| Crystal | Symmetry | Functional | Fraction of daylight transmitted by a 10-nm-thick film [%] |
|---|---|---|---|
| orthorhombic Sc-Hf-Rh compound ScHf₅Rh₆ | Cmmm | ML-r2SCAN | 49.7 |